ML-PBEsol gives the (102) surface plane of HfRuB2 (Pmc2_1) a specific surface energy of 2.86 J/m^2.

ML-HSE06+D3 predicts that Zn3Ga6Co3Ag6Se17 (P1) has a formation energy per atom of -0.52 eV atom⁻¹.

ML-HSE06 + SOC gives the junction between InSb and GaAs0.1875P0.8125 on GaP(001) (remark: this method failed a lab check) a conduction-band offset (GaAs0.1875P0.8125 minus InSb) of 0.90 eV.

ML-r²SCAN predicts that a neutral Ca vacancy defect (VCa) in Ca2Pt2In3Sn (Cm) (in the calcium-rich limit) has an E_f of 2.60 eV.

ML-r2SCAN+rVV10 predicts that P63/mmc Ti2GaC(0001) on P-62m TaN(10-11) (remark: this method failed a lab check) has a work of separation W_sep of 4.32 J/m^2.

ML-r²SCAN predicts that Zr4Pd3AgPb4 (P-43m) has a shear modulus G of 43.4 GPa.

ML-HSE06 + SOC gives the junction between In0.5625Ga0.4375Sb and Ge on InP(110) (remark: this method failed a lab check) a valence-band offset (In0.5625Ga0.4375Sb minus Ge) of 0.44 eV.

ML-r2SCAN and r2SCAN+rVV10 gives KGdS2 (R-3m) an optical dielectric constant of 4.60.

ML-r2SCAN+rVV10 gives Sn(100) on Al-ended Ti2AlC(0001) (211 MAX structure) (remark: this method failed a lab check) a work of separation W_sep of 1.46 J/m^2.

ML-r²SCAN gives ScAg4 on SiGe(110) an interfacial energy of 0.44 J/m^2.

ML-GW (G0W0@r2SCAN) predicts that Na3InSiO5 (Pna2_1) has an estimated band gap of 5.38 eV.

ML-HSE06 + SOC gives In0.625Ga0.375P/In0.9375Al0.0625As0.875Sb0.125 on GaSb(001) (remark: this method failed a lab check) a valence-band offset (In0.625Ga0.375P minus In0.9375Al0.0625As0.875Sb0.125) of -0.18 eV.

ML-r²SCAN predicts that Ti4Pd3Au2 (C2/m) has a Drude plasma energy ħΩ_p of 2.48 eV.

ML-r²SCAN predicts that the (110) surface plane of Zr20Cr5Si14 (C2/m) has a work function φ of 3.77 eV.

an ML model of the study of adsorption in HSE06+D4 (starting from r2SCAN's structures) gives the (112) surface plane of CaAg2Li2 (I4/mmm) a ΔE_ads of H (HSE06-D4) of -0.49 eV.

ML-r2SCAN+rVV10 with HSE06 band edges gives antisite Cd on the Si sublattice (CdSi) in Ag2CdSiS4 (I-42m) (at the chemical potential limit most favorable to the defect) (remark: further charges may be stable) a formation energy (E_F = E_g/2) of 1.57 eV.